Surrogate-model predictions

P4_2/mnm MoO2(101)/P6_3/mmc MoS2(0001) by ML-estimated r²SCAN+rVV10 (remark: this method failed a lab check: work of separation) → ideal work of separation 0.64 J m-2
P6_3/mmc Mg(10-10)/P6_3/mmc MnTe(0001) by ML-estimated r²SCAN+rVV10 (remark: this method failed a lab check: work of separation) → ideal work of separation 0.85 J m-2
P6_3/mmc Ho(0001)/Fm-3m Al(100) by ML-estimated r²SCAN+rVV10 → ideal work of separation 2.62 J m-2
Fm-3m Ca(110) on P63/mmc WB2(0001) by ML-estimated r²SCAN+rVV10 → ideal work of separation 2.48 J m-2
I4/mmm Y2BiO2(001) on I4/mmm Mn3Ga(001) by ML-estimated r²SCAN+rVV10 → ideal work of separation 2.6 J m-2
Pmc2_1 InGaN2(100) [wurtzite (11-20)]/Cmcm Sr3Sn2O7(100) by ML-estimated r²SCAN+rVV10 → ideal work of separation 2.17 J m-2
Pnma Ru2Si(100)/P-43m Cu3TaS4(110) by ML-estimated r²SCAN+rVV10 (remark: this method failed a lab check: work of separation) → ideal work of separation 2.12 J m-2
P4/nmm LaOCl(001) on Fm-3m SrF2(111) by ML-estimated r²SCAN+rVV10 → ideal work of separation 0.28 J m-2
P4/mmm MnIr(112) on P63/mmc Ti2GaN(0001) by ML-estimated r²SCAN+rVV10 → ideal work of separation 4.79 J m-2
P41212 MgAs4(100) on F-43m AlP(100) by ML-estimated r²SCAN+rVV10 → ideal work of separation 1.53 J m-2
Nb(110) on MgGa2O4(001) (spinel structure) by ML-estimated r²SCAN+rVV10 (remark: this method failed a lab check: a work of adhesion's change between two substrates) → ideal work of separation 1.61 J m-2
P6_3/mcm Zr5Ge3(10-10)/Pnma Cr3C2(001) by ML-estimated r²SCAN+rVV10 → ideal work of separation 4.07 J m-2